Surrogate-model predictions

## MgPd (110) (Pm-3m) covered by YPt3 (100) (Pm-3m)
surrogate r2SCAN+rVV10 results
work of interfacial separation: 3.35 J m⁻²

## FeCo (110) (Pm-3m) covered by TiAlN2 (110) (P4/mmm) [rock salt (100)]
surrogate r2SCAN+rVV10 results
work of interfacial separation: 2.4 J m⁻²

## ZrC (100) (Fm-3m) covered by Pt2Ge3 (201) (Pnma)
surrogate r2SCAN+rVV10 results
work of interfacial separation: 2.22 J m⁻²

## CuGaSe2 (103) (I-42d) covered by CoPt (001) (P4/mmm)
surrogate r2SCAN+rVV10 results
remark: this method failed a lab check: work of separation
work of interfacial separation: 2.68 J m⁻²

## Ir (110) (Fm-3m) covered by NiSb (10-10) (P63/mmc)
surrogate r2SCAN+rVV10 results
work of interfacial separation: 2.8 J m⁻²

## Al (111)–MoC (10−11) interface
surrogate r2SCAN+rVV10 results
remark: this method has passed no lab check, and failed one on pairs that react
work of separation (WoS): 3.36 J m⁻²

## ScB12 (110) (Fm-3m) covered by Ag (100) (Fm-3m)
surrogate r2SCAN+rVV10 results
work of interfacial separation: 2.27 J m⁻²

## Na2PtO2 (001) (Immm) covered by CdTe (110) (F-43m)
surrogate r2SCAN+rVV10 results
work of interfacial separation: 0.47 J m⁻²